Machine-learning estimates, not calculations

Compound  Method  Remark  Ideal work of separation [J m-2]
hexagonal Be(10$\bar{1}$0)/rhombohedral Sr$_{2}$NBr(10$\bar{1}$4) interface  ML-estimated r²SCAN+rVV10  this method failed a lab check: work of separation  1.36
hexagonal Tm(0001)/body-centered cubic Li(110) interface  ML-estimated r²SCAN+rVV10  -  1.6
orthorhombic Nb$_{2}$B$_{3}$(010)/tetragonal SnO$_{2}$(110) interface  ML-estimated r²SCAN+rVV10  this method failed a lab check: work of separation  3.16
W(110) on a molybdite-structured MoO$_{3}$(100) substrate  ML-estimated r²SCAN+rVV10  this method failed a lab check: a work of adhesion's change between two substrates  2.04
CsCl-type TbMg(110)/tetragonal NiSi$_{3}$P$_{4}$(102) interface  ML-estimated r²SCAN+rVV10  this method failed a lab check: work of separation  2.48
P6/mmm YGa2(10-11) on R-3m Sr3V2O8(01-12)  ML-estimated r²SCAN+rVV10  this method failed a lab check: work of separation  1.04
Sr(111) on a lithium niobate-structured LiTaO$_{3}$(11$\bar{2}$0) substrate  ML-estimated r²SCAN+rVV10  this method failed a lab check: a work of adhesion's change between two substrates  1.42
B2 SmRh(110)/α-Ta(110) interface  ML-estimated r²SCAN+rVV10  -  3.72
La(001) on a CrB-structured NbB(010) substrate  ML-estimated r²SCAN+rVV10  this method has passed no lab check, and failed one on pairs that react  2.85
hexagonal YSi$_{2}$(10$\bar{1}$1)/cubic CsH(110) interface  ML-estimated r²SCAN+rVV10  this method failed a lab check: work of separation  0.64
B1 MgO(100)/cubic BaF$_{2}$(111) interface  ML-estimated r²SCAN+rVV10  -  0.44
P21/m Nb2Se3(10-1) on P63mc ZnO(10-10)  ML-estimated r²SCAN+rVV10  this method failed a lab check: work of separation  0.65